Pd<sub>2</sub>Al<sub>2</sub>Y<sub>12</sub>La<sub>6</sub>Sr<sub>3</sub> (Pnc2); ML-DFT (r2SCAN); predicted band-gap energy: 0.00 eV
Bi<sub>6</sub>SO<sub>12</sub>(11-20) surface (R-3), from the bulk band edges; ML-hybrid DFT (HSE06); valence band maximum below the vacuum level: 5.37 eV
Y6RhTe5 (C2/m); ML-hybrid DFT (HSE06); predicted band-gap energy: 0.00 eV
rhombohedral ScBO<sub>3</sub> (10-11) covered by hexagonal MoSe<sub>2</sub> (0001); ML-r²SCAN+rVV10 (remark: this method failed a lab check); work of interfacial separation: 0.36 J/m2